Learned estimates of DFT results for materials that may not exist.

We ran ML-r²SCAN+rVV10 on P42/mmc PtS(100) on Pm-3m LaZn(100) (remark: this method failed a lab check) and found that its interface separation energy is 3.52 J m⁻². When the (100) surface of V10In2Sn3C5 (P4/mmm) is calculated with ML-r2SCAN, the E_vac − EF is 4.08 eV. When a-Mg17.1Ta10.3Si6.1Al4.6O61.9 is calculated with ML-r2SCAN (remark: a learned potential made the glass), the energy of formation (E_form) is -2.97 eV per atom. We ran ML-r2SCAN on HfCoNiAu (F-43m) and found that its modulus of rigidity (G) is 58 GPa. We ran ML-r²SCAN+rVV10 on bilayer GeTe2 (remark: this method failed a lab check) and found that its separation work is 0.334 J m⁻². When Ni dissolved in Ru at 650 K is calculated with ML-r2SCAN, the ΔG_seg at grain boundaries is -0.38 eV. We ran ML-r²SCAN with HSE06 band edges on V3Pd on CdSe(0001) (remark: this method failed a lab check) and found that its electron barrier height is -0.44 eV. When the BaCoPZn (10-10) surface (P3) is calculated with ML-r2SCAN, the S adsorption energy (r2SCAN) is -2.41 eV. We ran ML-HSE06 on Ge on Cd's site in CdCuAgGeTe4 (I-42m) (remark: further charges may be stable) and found that its donor level (0/+) above Ev is 0.24 eV. We ran ML-r2SCAN on the crystalline IrTc/a-ZrO2 interface, with 4.5 interfacial O atoms per nm² (remark: a learned potential made the glass) and found that its work per unit area to separate the interface without relaxation is 2.38 J m⁻². When AsBeCaF (P4/nmm) is calculated with ML-HSE06 with spin-orbit coupling where it matters, averaged at 300 K, over all directions, the ⟨mh*⟩ (HSE06) is 0.45 m_e. We ran ML-r2SCAN on Ca4IrPd3 (Pmm2) and found that its plasma frequency ωp is 2.89 eV.